Neural-network predictions for real and hypothetical materials

Calculations on MgZn2O3 in P3 with ML-DFT (r2SCAN) yield an electronic permittivity by r2SCAN of 3.65. Calculations on Sr2Si3O8 in P21 with ML-hybrid DFT (HSE06) yield an electronic permittivity of 2.52. With ML-hybrid DFT (HSE06), we obtain for C6H4Cl2N2NiTe in Pmma an electronic permittivity of 3.55. Calculations on SmTiNbO6 in P312 with ML-PBE0 yield an electronic permittivity of 4.39.